Output of a DFT surrogate

Ti3Ni2O8(203) surface (C2/m), from the bulk band edges by ML-DFT-HSE06 -> ionization potential 7.78 eV
InAs1−xPx (x = 0.25)/In0.75Al0.25As0.875P0.125, pseudomorphic on GaSb(001) by ML-HSE06+SOC (remark: this method failed a lab check) -> electron barrier from the first layer into the second 0.25 eV
MnTa2Si6 (Immm) by ML-DFT-r2SCAN -> shear modulus 144 GPa
Fe0.58Co0.05B0.27P0.1 metallic glass by ML-DFT-r2SCAN (remark: a learned potential made the glass) -> formation energy -0.07 eV/atom
BiCs3Sb2O6 (P-3m1), Cs–Sb antisite pair, charge: 0 by ML-DFT-r2SCAN -> energy to exchange two nearby atoms 2.93 eV
Ni3PON3 (Pmn2_1) by ML-r2SCAN+rVV10 -> energy of formation -0.42 eV per atom
Pt3Te4 in contact with AlGaN2(0001) by ML-DFT-r2SCAN -> interface energy 1.44 J/m²
a-Ge0.21Sb0.15Te0.64 by ML-DFT-HSE06 (remark: a learned potential made the glass) -> predicted gap without tail states 1.20 eV
AlYN(001) surface (Cmcm) by ML-DFT-r2SCAN -> work function 3.16 eV
Fe4Nb5Si4(121) surface (I4/m) by ML-RPBE -> adsorption energy of CO by RPBE -1.95 eV
ZnHfPt2Sc4 (R-3m) by ML-DFT-r2SCAN -> plasma frequency 3.33 eV
ordered Ba0.25Sr0.75O (Cmmm), C_O by ML-DFT-HSE06 (remark: further charges may be stable) -> transition level above valence band (0/-1) 3.04 eV
BaTiO3(100) (P4mm) with a BaSiO3(001) (P2_12_12_1) overlayer by ML-r2SCAN+rVV10 with HSE06 band edges -> valence offset (film less substrate) -0.74 eV
a-SiBaAlOxNy (Si:Ba:Al = 88:6:6, O:N = 50:50) by ML-DFT-r2SCAN (remark: a learned potential made the glass) -> static dielectric constant 7.20
InSb31O48 (P-42m), T = 300 K by ML-DFT-r2SCAN -> isotopically pure lattice thermal conductivity 1.06 W/(m K)
HfPd3 on diamond(001) by ML-r2SCAN with HSE06 band edges (remark: this method failed a lab check) -> electron barrier 4.35 eV